Neural-network predictions for real and hypothetical materials (not calculations)

When CaFe2O4-type SrY2O4(001) on a rhombohedral LaAlO3(10-14) substrate is calculated with ML-r2SCAN+rVV10 with HSE06 band edges, the valence offset (film less substrate) is 0.2 eV.

We ran ML-r2SCAN+rVV10 with HSE06 band edges on rhombohedral Sr3P2O8(0001) on a cubic LaAlO3(110) substrate and found that its valence offset (film less substrate) is 0.3 eV.

We ran ML-r2SCAN+rVV10 with HSE06 band edges on Fm-3m CaF2(111) on I-42d ZnSnAs2(110) and found that its valence offset (film less substrate) is -5.5 eV.

We ran ML-r2SCAN+rVV10 with HSE06 band edges on orthorhombic Ca2SiO4(110) on a tetragonal LaOF(101) substrate and found that its valence offset (film less substrate) is -0.1 eV.